Surrogate-model predictions

surrogate r²SCAN run on GaP (F-43m), Cd migration by the interstitial mechanism, zinc-blende, charge +2 finished: migration barrier = 0.77 eV